Learned estimates of DFT results for real and hypothetical materials (not simulated directly):

Calculations on IrCsO3 (Pm-3m) with ML-r2SCAN+U yield a L* of 60.6.
With ML-r2SCAN meta-GGA, we obtain for Sc14NbP (Cmmm) a L* of 76.6.
Calculations on Pd2Sr2Ba (P4/mbm) with ML-r2SCAN meta-GGA yield a L* of 74.4.
Calculations on CuIr5Y6 (Pmma) with ML-r2SCAN meta-GGA yield a L* of 76.3.
With ML-r2SCAN meta-GGA, we obtain for Al10Ir2Ti (Cmcm) a L* of 80.2.
Calculations on Ga2La3 (C2/c) with ML-r2SCAN meta-GGA yield a L* of 81.5.
Calculations on Ag2SnZr6 (P-62m) with ML-r2SCAN meta-GGA yield a L* of 78.1.
Calculations on Zr2Ca4Sr (Cmmm) with ML-r2SCAN meta-GGA yield a L* of 81.3.
With ML-r2SCAN+rVV10, we obtain for La4SbSeS2 (P2/m) a L* of 54.3.
Calculations on MnV2B2 (P4/mbm) with ML-r2SCAN meta-GGA yield a L* of 78.8.
Calculations on Pt12Pd3Sn2CuFe3Zn3 (I-4m2) with ML-r2SCAN meta-GGA yield a L* of 82.0.
Calculations on SnCrY (C2/m) with ML-r2SCAN meta-GGA yield a L* of 73.6.